Al₀.₁₂₅Ga₀.₈₇₅Sb/Al₀.₉₃₇₅Ga₀.₀₆₂₅Sb heterojunction on InP(001) / ML-HSE06+SOC (remark: this method failed a lab check) / CBM of the second layer relative to the first layer: -0.09 eV
Li(110) on top of MgSb₂O₆(001) / ML-r2SCAN+rVV10 with HSE06 band edges (remark: this method failed a lab check) / φ_Bn: -0.03 eV
HfO₂/crystalline Os₃Tc interface, with 7 interfacial O atoms per nm² / ML-r²SCAN (remark: a learned potential made the glass) / rigid work of separation: 1.84 J/m^2
orthorhombic Na₃CrN₃ (#52) / ML-r²SCAN / electronic contribution to the dielectric constant from r2SCAN: 5.14
ML HfS₂ in contact with HfTe₂ / ML-r2SCAN+rVV10 with HSE06 band edges (remark: this method failed a lab check) / φ_Bn: 0.26 eV
PbZrO₃/Ba₀.₅Pb₀.₅TiO₃ heterojunction on NaNb₀.₇₅Sb₀.₂₅O₃(001) / an ML model of a dielectric-dependent hybrid+SOC (remark: this method failed a lab check) / VBM of the first layer relative to the second layer: -0.05 eV
SrTiN2 (Pmmn) / ML-r²SCAN (remark: without LO-TO splitting) / highest optical phonon frequency at Γ: 835 cm^-1
tetragonal AcCu₂Sn₂(102) surface (#139) / ML-r²SCAN / E_surf: 0.90 J/m^2
Rb3Zn2NiF9 (P-3m1), at 300 K / ML-r2SCAN+U / k_L (no isotope scattering): 2.76 W/m-K
Cu2BeGeS4 (Pmn21), Ge on Be's site, in the growth that favours it most / ML-r2SCAN with HSE06 band edges (remark: further charges may be stable) / midgap formation energy: 1.39 eV
amorphous Al₀.₅₁Ge₀.₄₉OxNy (N/(N+O) = 0.23) / an ML model of a learned potential / volumetric mass density: 3.50 g/cm³
triclinic ordered Hf₀.₅Zr₀.₅TeWO₈ (#1) / ML-HSE06 / estimated E_g: 3.75 eV
triclinic LaZr₂N₃(010) surface (#2) / ML-r²SCAN / E_surf: 1.14 J/m^2
tetragonal ordered Cs₁.₅Li₀.₅CdGeO₄ (#121) / ML-HSE06 / clamped-ion dielectric permittivity ε(∞): 3.07
a-SiTaYAlOx (Si:Ta:Y:Al = 54:24:15:7) / ML-HSE06 (remark: a learned potential made the glass) / estimated energy gap including band tails: 5.20 eV
Zr₃Ga₂–GaN(10-10) interface / ML-r²SCAN / interfacial energy: 0.20 J/m^2
ScSbSe3 (Pnma) / ML-DD-RSH-CAM with spin-orbit coupling / estimated E_g: 1.64 eV
Cd3Cr8GeTe16 (P-4m2), (100) surface / ML-r²SCAN / E_surf: 0.42 J/m^2
Sn(100)/Ca-terminated CaZrO₃(010) interface / ML-r2SCAN+rVV10 with HSE06 band edges / φ_Bn: 1.70 eV
ML PtS₂ in contact with As(0001) / ML-r2SCAN+rVV10 with HSE06 band edges (remark: this method failed a lab check) / φ_Bn: 0.43 eV
orthorhombic BaYInO₄ (#29) / ML-HSE06 / clamped-ion dielectric permittivity ε(∞): 3.85
Pmn21 Ag3AsS4(110) on R-3m RbLaSe2(0001) / ML-r2SCAN+rVV10 with HSE06 band edges / VBM of the film relative to the substrate: -1.12 eV
cubic common salt(311) surface (#225), from the bulk band edges / ML-r²SCAN / ionization energy: 7.06 eV
tetragonal AgNaSe₂(110) surface (#122) / ML-RPBE / RPBE adsorption energy of OH: 0.87 eV